Estimated by a model fitted to DFT

Compound, Symmetry, System, Method, Migration barrier [eV]
4H-SiC, "P6_3mc, #186", "tungsten–vacancy pair moving on the silicon sublattice, neutral", estimated HSE06 hybrid DFT, 5.38